Calculated results with some random noise added

Within approximate HSE06, Y in place of one Zr atom beside a Mg atom occupying a Hf site in Hf0.5Zr0.5O2 in hafnia's polar orthorhombic form, with Hf and Zr in alternate (001) planes is found to have a binding energy (attraction positive) for Mg_Hf(-2) + Y_Zr(-1) → Mg_Hf–Y_Zr(-3) of -0.06 eV.

Within approximate HSE06, one Si atom in an interstitial position in the first coordination shell of the Pt_Si substitutional defect in diamond cubic Si (Fd-3m) (remark: Pt_Si–Si_i(+1) has rearranged away from the named sites) is found to have a fixed-charge binding energy for Pt_Si(0) + Si_i(+1) → Pt_Si–Si_i(+1) of 3.85 eV.